Task: estimate the ML-r2SCANh result for Sc2VO4(PO4) in I-4m2.
Answer: static k value 13.2

Q: What does ML-r2SCAN+rVV10, with HSE06's ε∞ give for LaS(S3) in Pmn21?
A: The static k value is 10.7.

Q: What does ML-HSE06 give for SrWO3F2 in Pmn21?
A: The static k value is 14.5.

Task: estimate the ML-r2SCAN result for Ca4Cu3F14 in P-62m.
Answer: static k value 9.9